Estimates, from a fitted model

# ML-estimated enthalpy of formation [eV atom⁻¹]; ML-estimated Young's modulus [gigapascals]; ML-estimated linear thermal expansion coefficient [10⁻⁶/K]; ML-estimated temperature of fusion [K]
BaP$_6$: -0.48 39.2 13 1050
Cu$_6$Al$_4$S$_9$: -0.88 88 8 1348
Ca6Mn23: -0.03 102 20 1322
CaBr$_{1.3}$Cl$_{0.7}$: -2.51 27.0 24 1019
DyAl$_{13}$: -0.16 109 17 1063
Ti2Fe3Ge: -0.48 221 11 1746
Na$_3$Ho$_2$H$_9$: -0.47 71 24 975
BaLa$_2$CuO$_5$: -2.99 136 11 2104